Sb [R3̄m, #166], dilute limit of Fe doping / ML-r2SCAN+rVV10 / solution enthalpy referenced to the pure solute element 1.74 eV